compound & space group & functional & absorptive part of the interband relative permittivity at 1.25 eV \\
\hline
Hg$_{2}$PaCl$_{5}$ & I4/mmm & ML-r2SCAN+rVV10 & 0.178 \\